Estimated by a model fitted to DFT

A complex of Mn incorporated on the Hf sublattice and a missing Hf atom (MnHf–VHf) in baddeleyite-type HfO2 was studied in estimated hybrid DFT (HSE06) (remark: shallow levels aren't counted), where its charge-state transition level (0/-1) referenced to the VBM equals 1.68 eV.